Learned estimates of DFT results for possibly hypothetical materials

Q: What does ML-HSE06+SOC give for Ge/InAsP (P content 25%), strained to Si0.5Ge0.5 (001) (remark: this method failed a lab check)?
A: The band offset CBM(InAs0.75P0.25) − CBM(Ge) is -0.48 eV.

Task: estimate the ML-r²SCAN result for the (123) surface of Ba6Ca7F26 in Immm.
Answer: IP 7.83 eV

Task: estimate the ML-r²SCAN result for a neutral vacancy on the Y sublattice (V_{Y}) in YMg11Au in #12 (in the yttrium-rich limit).
Answer: formation enthalpy 2.80 eV

Task: estimate the ML-DD-RSH-CAM with spin-orbit coupling result for SrZnOTe in #63.
Answer: predicted band gap 2.79 eV

Task: estimate the ML-r²SCAN+rVV10 with HSE06 band edges result for a tetragonal Cu2ZnSnS4 (100)/trigonal SiO2 (01-11) junction.
Answer: band offset VBM(Cu2ZnSnS4) − VBM(SiO2) 3.68 eV

Q: What does ML-r²SCAN+rVV10 with HSE06 band edges give for Pd(111) on NaCl(001) (rock salt structure)?
A: The φBn is 3.19 eV.

Task: estimate the ML-HSE06+SOC result for AlGaAs (Al content 37.5%)/ZnMgS (Zn content 43.75%), strained to GaAs (110) (remark: this method failed a lab check).
Answer: band offset VBM(Al0.375Ga0.625As) − VBM(Zn0.4375Mg0.5625S) 1.99 eV

Task: estimate the ML-r²SCAN result for amorphous Zr0.8Y0.2O1.9 (remark: a learned potential made the glass).
Answer: static relative permittivity εr 23.0

Task: estimate the ML-r²SCAN+rVV10 result for CsRbVS3 in C2/m.
Answer: isotropic average of the lattice thermal conductivity tensor at 300 K without isotopic disorder (phonon Boltzmann equation, r2SCAN meta-GGA) 0.74 W m⁻¹ K⁻¹

Task: estimate the ML-RPBE result for the (1 0 2) AcPd2Al4 surface in #62.
Answer: DFT (RPBE) adsorption energy for S* -2.17 eV

Task: estimate the ML-r²SCAN result for BaSrCaO3 in #143.
Answer: r2SCAN electronic dielectric constant 3.62

Q: What does ML-r²SCAN+rVV10 with HSE06 band edges give for P-3m1 SiTe2(0001) on P42/mnm MgF2(100) (remark: this method failed a lab check)?
A: The φBn is 3.10 eV.

Task: estimate the ML-r²SCAN result for La2Cu4Ga3Ge in #115.
Answer: E_f -0.49 eV per atom

Task: estimate the ML-r²SCAN+rVV10 result for a W (110)/NbN (001) (rock salt type) stack (remark: this method failed a lab check).
Answer: interfacial cleavage energy 3.49 J m-2

Q: What does ML-r²SCAN+rVV10 give for amorphous Hf0.37La0.32Pb0.17Zr0.14O1.67 (remark: a learned potential made the glass)?
A: The Young's modulus (Y) is 89 GPa.

Q: What does ML-r²SCAN+rVV10 with HSE06 band edges give for cubic LaBi (100) on an orthorhombic SrTa2O6 (100) substrate (remark: this method failed a lab check)?
A: The φBn is 0.19 eV.